| Crystal | Space group | System | Method | Remark | Result |
|---|---|---|---|---|---|
| amorphous Se-Si-Ge-S (40 at.% Si, 8 at.% Ge and 7 at.% S, balance Se) | - | - | ML-r²SCAN+D3 | a learned potential made the glass | estimated E_g excluding tail states 1.93 eV |
| rhombohedral CdSiAs2(01-15) surface | R3m | - | ML-r²SCAN+rVV10 | - | surface energy σ 0.49 J/m^2 |
| AlGaAs (Al content 43.75%)/Al0.25Ga0.75As0.8125P0.1875 on a (001) GaAs substrate | - | - | ML-HSE06 with spin–orbit coupling | this method failed a lab check | CBO (Al0.25Ga0.75As0.8125P0.1875 − Al0.4375Ga0.5625As) -0.09 eV |
| tetragonal SmOF | P4/nmm | - | ML-r2SCAN | - | bulk modulus B_0 136 GPa |
| triclinic CuRe2O8 | P-1 | - | ML-r²SCAN+rVV10 | - | CBM effective mass 20.9 mₑ |
| amorphous titanium lanthanum silicon tantalum oxide (La/(Ti+La+Si+Ta) = 0.22, Si/(Ti+La+Si+Ta) = 0.15, Ta/(Ti+La+Si+Ta) = 0.07) | - | - | ML-HSE06 | a learned potential made the glass | estimated energy gap including band tails 4.36 eV |
| amorphous Te-Sb-Si-Ge (26 at.% Sb, 13 at.% Si and 7 at.% Ge, balance Te) | - | - | ML-r²SCAN with HSE06's shift | a learned potential made the glass; this method failed a lab check | estimated Tauc bandgap E_g 0.78 eV |
| Fm-3m Au(110) on Cmc21 Cs2S3(110) | - | - | ML-r²SCAN+rVV10 with HSE06 band edges | this method failed a lab check | Schottky barrier height for electrons 1.43 eV |
| tetragonal Ca3PbS4 | I4/mmm | - | ML-HSE06 | - | estimated bandgap 2.00 eV |
| tetragonal BeCdSi2P4 | I-4 | phosphorus-site carbon | ML-r²SCAN with HSE06 band edges | further charges may be stable | (+1/0) charge transition level above the VBM 0.01 eV |
| SrZn | Cmcm | - | ML-r2SCAN | - | ħω_p 4.29 eV |
| rhombohedral ZrNb8(10-11) surface | R-3 | - | ML-r2SCAN | - | surface energy σ 2.24 J/m^2 |
| monoclinic C14H20N2O4 | C2/c | - | ML-r²SCAN+rVV10 | - | CBM effective mass 5.6 mₑ |
| monoclinic Cs3Y(PO4)2 | P21 | hydrogen in an interstitial position, Δμ at the growth limit of lowest defect ΔH_f | ML-r²SCAN with HSE06 band edges | further charges may be stable | defect formation enthalpy with the Fermi energy at midgap 1.10 eV |
| P42/nmc HgI2(001) on a C2/m MgMoO4(010) substrate | - | - | ML-r²SCAN+rVV10 with HSE06 band edges | - | VBO (HgI2 − MgMoO4) 1.61 eV |
| cubic Mn4B6O12Te(211) surface | I-43m | - | an ML model of the study of adsorption in HSE06 (starting from r²SCAN's structures) | - | adsorption energy E_ads of H at the HSE06 level 0.31 eV |